According to ML-r2SCAN, tetragonal Ca₂Ag₄AlSi₃ (No. 115) has a lowest-energy plasmon of 13.1 eV. At the ML-r2SCAN level, cubic SnBi₆Se₈ (No. 225) shows a shear-wave speed cs of 1.63 km/s. According to ML-r²SCAN+rVV10, cubic TaN (100) with a Bi₂Te₃ (0001) overlayer has a shortest interatomic distance across the interface of 2.96 Å. According to ML-r2SCAN, trigonal Ba₆Cu₂Ag₉Pt (No. 143) has an atomisation energy per atom of 3.13 eV/atom.